Rough figures, taken from calculations and perturbed at random.

Estimated segregation energy from the bulk for substitutional B on Si site 2 (1 Ti and 4 Si neighbors) in layer 1 of the a-Ti0.33Si0.67/Si interface (sample 3) (approximate r²SCAN (VASP, relaxed)): about -0.38 eV.
Using approximate hybrid DFT (HSE06), we find that the energy relative to the main interface site (in place of Ga, in the first atomic layer of GaN) for substitutional Zn on the Ga or In site at the In0.25Ga0.75N/GaN(0001) heterointerface (incorporated dose: 2.85x10^14 at/cm2) is about 0.04 eV.
Going by approximate DFT (r2SCAN), the segregation energy (from the interior of Si0.75Ge0.25) for N in place of Ge or Si at the interface of Si on Si0.75Ge0.25(001) (1.66×10¹⁴ per cm²) (remark: another sort of site lies lower; the alloy is an ordered stand-in; a nearly equal site gives another shift) should be -0.1 eV.
The approximate hybrid DFT (HSE06) result for the energy relative to the main interface site (in place of Ga, in the second atomic layer of Al0.25Ga0.75As) of substitutional Cd on the Al or Ga site at the Al0.25Ga0.75As/GaAs(001) heterointerface (incorporated dose: 1.56x10^14 at/cm2) is about 0.0 eV.
Approximate r²SCAN+rVV10 with HSE06 band edges puts the electron barrier from the lower sheet into the upper for 1L-ZrS3/1L-Sb2Te2Se at about -0.4 eV.
